Estimates from a network trained on simulations (not simulated directly).

When In4P2Te2Se (Pc) (300 K) is calculated with ML-r2SCAN+rVV10, the lattice thermal conductivity is 4.1 W/(m K).
We ran ML-r2SCAN+U on PuFeRa2O6 (Fm-3m) (300 K) and found that its lattice thermal conductivity is 4.6 W/(m K).
When tantalum dioxybromide (Cmcm) (300 K) is calculated with ML-r2SCAN+rVV10, the lattice thermal conductivity is 11.2 W/(m K).
When La3NbO7 (P-62c) (at 300 K) is calculated with ML-r²SCAN, the lattice thermal conductivity is 2.17 W/(m K).